Estimates, from a fitted model

For each compound: ML-estimated band-gap energy [eV]; ML-estimated shear modulus [GPa]; ML-estimated Debye temperature [kelvin]; ML-estimated low-frequency dielectric constant
Ge0.28Sn0.72Bi4S7 | 0.99 20 200 71
Al0.95Ga0.05Sb0.3As0.7 | 1.74 38 350 11
KAl11Cd4Se21 | 2.96 19 230 9
RbAl0.3Ga0.7P2O7 | 6.71 37 440 6.5
KIO2 | 2.56 12 190 6.5
Ba2TaO3N | 2.05 61 340 41
Al5As3P2 | 2.14 46 430 10
Sn0.96Ge0.04Te | 0.23 21 200 170
InSb0.57As0.43 | 0.11 25 220 16
Ca2Y2Ti2O9 | 3.73 80 590 45
YbTl3Ta2Se11 | 0.94 11 140 19
B0.98Co0.02N | 4.79 160 1200 6.1
P4/nmm BiOBr0.1I0.9 | 1.72 19 150 38
Tl2AlGaSe4 | 1.72 16 170 23
Al0.878B0.122As0.12Sb0.88 | 1.22 33 300 13
I-42d Cu0.129Ag0.516Ga0.615Ge0.38S2 | 2.60 22 270 9
CaZrO2.1S0.9 | 3.75 63 470 22
RbS0.2Se0.8O2F | 4.47 10 200 6.4
TlBiS3 | 1.06 17 170 50
CaSi3Se0.8S0.2O9 | 6.06 37 480 6.2
GeSiTe2.8S0.2 | 0.91 11 160 21
CsSmSe2 | 2.89 22 200 11
Al2Cr3Ga9Cu6S27 | 1.80 33 330 10
Cc Cu2Sn0.77Si0.23S3 | 1.24 28 300 12
P63mc Zn0.84Co0.16O | 3.23 42 410 9
Fm-3m Rb0.5K1.5NaLuCl6 | 6.80 10 200 6.4
Li0.75K0.25Br | 7.10 11 210 8
O15P4Pb9 | 3.32 18 200 23
Ga2S2Cl7 | 3.87 5.4 160 4.8
Nd0.16Lu3.84Hf3O12 | 5.47 90 430 21
Li4SnS4 | 3.16 17 330 8.0
Dy1.84Er0.16CuGe4O12 | 3.47 43 400 10